Output of a DFT surrogate for real and hypothetical materials:

At the ML-r²SCAN+U level, FeMn<sub>6</sub>NiO<sub>8</sub> (Pmmm, No. 47) shows an effective mass of a hole (m*<sub>h</sub>) of 2.89 m₀.
According to ML-r²SCAN+U, Li<sub>2</sub>NaO<sub>4</sub>V (I-42m, No. 121) has an effective mass of a hole (m*<sub>h</sub>) of 4.3 m₀.
At the ML-r2SCAN level, BaPdSeO6 (P312) shows an effective mass of a hole (m*<sub>h</sub>) of 5.4 m₀.
At the ML-r²SCAN+rVV10 level, Cl<sub>2</sub>K<sub>2</sub>La<sub>2</sub>O<sub>19</sub>Sr<sub>4</sub>Ti<sub>5</sub> (Ibca, No. 73) shows an effective mass of a hole (m*<sub>h</sub>) of 2.65 m₀.
According to ML-r2SCAN, Al<sub>4</sub>CuH<sub>3</sub>O<sub>9</sub>Zn (P-6m2, No. 187) has an effective mass of a hole (m*<sub>h</sub>) of 6.1 m₀.
According to ML-r2SCAN, MnN<sub>2</sub>Y (C2/m, No. 12) has an effective mass of a hole (m*<sub>h</sub>) of 1.63 m₀.
According to ML-r2SCAN, CaCu<sub>3</sub>F<sub>12</sub>Na<sub>4</sub> (Im-3, No. 204) has an effective mass of a hole (m*<sub>h</sub>) of 34 m₀.
At the ML-r²SCAN+rVV10 level, NpIClF (R3m) shows an effective mass of a hole (m*<sub>h</sub>) of 17.3 m₀.
At the ML-r2SCAN level, Bi<sub>14</sub>O<sub>24</sub>W (I4/m, No. 87) shows an effective mass of a hole (m*<sub>h</sub>) of 3.8 m₀.
At the ML-r2SCAN level, BeCa<sub>2</sub>Ge<sub>2</sub>Li<sub>4</sub>P<sub>6</sub> (C2/m, No. 12) shows an effective mass of a hole (m*<sub>h</sub>) of 0.53 m₀.
At the ML-r2SCAN level, CaGa2CoOF10 (P-1) shows an effective mass of a hole (m*<sub>h</sub>) of 19.3 m₀.
At the ML-r²SCAN+U level, MgO<sub>6</sub>TeTi (P4<sub>2</sub>nm, No. 102) shows an effective mass of a hole (m*<sub>h</sub>) of 2.01 m₀.
At the ML-r²SCAN+rVV10 level, BeCuH<sub>6</sub>C<sub>8</sub>I<sub>2</sub>N<sub>2</sub> (P-42m, No. 111) shows an effective mass of a hole (m*<sub>h</sub>) of 3.3 m₀.
According to ML-r²SCAN+rVV10, Si6BiH9S4 (Cmce) has an effective mass of a hole (m*<sub>h</sub>) of 1.40 m₀.
At the ML-r²SCAN+rVV10 level, Au<sub>6</sub>K<sub>3</sub>RbS<sub>5</sub> (P31m, No. 157) shows an effective mass of a hole (m*<sub>h</sub>) of 2.96 m₀.
According to ML-r2SCAN, Ag<sub>3</sub>BeF<sub>10</sub>HgI<sub>3</sub> (P-1, No. 2) has an effective mass of a hole (m*<sub>h</sub>) of 2.79 m₀.